# Values estimated by a neural network (not simulated directly)

ML-DFT (r2SCAN) gives Sr2Ca3Ir2 [C2/m] an elastic constant (C13) of 22 GPa.

ML-DFT (r2SCAN) predicts that La3Pd8Zn [R3m] has an elastic constant (C13) of 86 GPa.